NiAl(110)/LaPO4(001) stack
functional: ML-r2SCAN+rVV10
remark: this method failed a lab check
reversible work per unit area to separate the interface into two free surfaces: 0.7 J m-2

Cu(111) on Si-ended W5Si3(110) (W5Si3 structure)
functional: ML-r2SCAN+rVV10
remark: this method failed a lab check
reversible work per unit area to separate the interface into two free surfaces: 3.0 J m-2

Ni(111)/TiC(110) stack
functional: ML-r2SCAN+rVV10
remark: this method failed a lab check
reversible work per unit area to separate the interface into two free surfaces: 4.8 J m-2

Pb(111)/AlF3(10−10) stack
functional: ML-r2SCAN+rVV10
remark: this method failed a lab check
reversible work per unit area to separate the interface into two free surfaces: 0.2 J m-2